| Crystal | Symmetry | Functional | rms Fermi velocity ⟨v_F²⟩^(1/2) [×10⁵ m/s] |
|---|---|---|---|
| La$_8$RhPt$_2$ intermetallic | C2/m | ML-r2SCAN+rVV10 | 2.64 |
| TmMg$_2$Cu$_9$ intermetallic | P6$_3$/mmc | ML-r²SCAN | 5.76 |